formula, functional, remark, energy of formation ΔEf [eV/atom]
"amorphous silicon strontium oxynitride (Sr/(Si+Sr) = 0.06, N/(N+O) = 0.34)", ML-r2SCAN+rVV10, a learned potential made the glass, -2.25
a-Si0.23O0.71H0.06 (ρ = 2.647 g/cm³), ML-r2SCAN+rVV10, a learned potential made the glass, -2.28